These calculated values have been blurred a little, so none is exact.

Approximate HSE06 hybrid DFT binding energy (positive if they attract) (between neutral defects) for an As dopant on a Te site next to a Ga dopant on a Cd site in sphalerite-type CdTe: about 1.86 eV.
Approximate HSE06 hybrid DFT predicts the binding energy (positive if they attract) (Fermi level at the conduction band's bottom) for a Fe dopant on a Ga site next to a N vacancy in wurtzite GaN (P6$_3$mc, No. 186) to be 2.37 eV.
The value we adopt for the approximate r2SCAN+rVV10 with HSE06 band edges electron barrier from the lower sheet into the upper of YOI/Mo$_x$W$_{1-x}$Se$_2$ (x = 0.25) bilayer is about 1.0 eV.
The short answer is that the approximate HSE06 hybrid DFT segregation energy (from the interior of In0.5Ga0.5P) for B substituting for Ga or In at the In$_{0.5}$Ga$_{0.5}$P/GaAs(001) interface (1.56×10¹⁴ per cm²) is about -0.1 eV.
The approximate r2SCAN+rVV10 with HSE06 band edges data give the electron barrier from the lower sheet into the upper for WSe$_2$/GeH bilayer as about -0.26 eV.
The hole barrier for Y$_5$Si$_3$ deposited on Si(001), with segregated H (remark: this method failed its lab check), according to approximate r2SCAN with HSE06 band edges, is about 1.32 eV.
System: a La dopant on a Zr site next to a Sc dopant on a Hf site in monoclinic ordered Hf$_{0.5}$Zr$_{0.5}$O$_2$ (Pc, No. 7, an ordered alloy) (remark: the host may rearrange around La_Zr–Sc_Hf(+2); the host may rearrange around La_Zr(+2); the host may rearrange around Sc_Hf(+1)); functional: approximate HSE06 hybrid DFT; binding energy (positive if they attract) (Fermi level at the host's own trapped hole's level): about 0.82 eV.
Density functional theory with approximate r2SCAN meta-GGA puts the segregation energy (from the interior of In0.5Al0.5P) for Se_P at the In$_{0.5}$Al$_{0.5}$P/In$_{0.5}$Ga$_{0.5}$P(001) interface (1.55×10¹⁴ per cm²) at about -0.1 eV.
The migration barrier (within the (0 0 1) plane) obtained with approximate HSE06 hybrid DFT for Ni migration by the interstitial mechanism in WS2 (P63/mmc, bulk 2H, charge 0) is 1.6 eV.
Entry for Ga migration by the vacancy mechanism in Mo (Im-3m, bcc, on Mo's site, paired with a vacancy of Mo): approximate r2SCAN meta-GGA migration barrier (in all three dimensions) = 2.0 eV.
The predicted hole barrier for Cu$_3$Se$_2$ deposited on 3C-SiC(110) (remark: this method failed its lab check), using approximate r2SCAN with HSE06 band edges, is about 2.7 eV.
For a system consisting of Au-vacancy-assisted migration of Au-site Pt in cubic Au (Fm-3m, No. 225, fcc), the approximate r2SCAN meta-GGA activation energy of diffusion is about 1.27 eV.
